Surrogate-model predictions

monoclinic HfO2, N–Al defect pair (N_i–Al_Hf) by ML-HSE06 hybrid DFT (remark: shallow levels aren't counted) → transition level below conduction band (-2/-4) 1.69 eV
3C-SiC, Zn–B defect pair (Zn_C–B_C) by surrogate HSE06 hybrid DFT → binding energy (positive if they attract) (B_C(0) + Zn_C(+1) → B_C–Zn_C(+1)) 1.35 eV